Machine-learning estimates, not calculations

compound, symmetry, case, method, remark, result
wurtzite GaN, P63mc, interstitial F beside a La_Ga substitution, surrogate HSE06, -, neutral complex dissociation energy 0.85 eV
HfZrO4, Pc, "In in place of one Hf atom next to Ta at a Hf site, an ordered alloy", estimated HSE06, shallow levels aren't counted, ε(-2/-4) referenced to the valence band edge 5.23 eV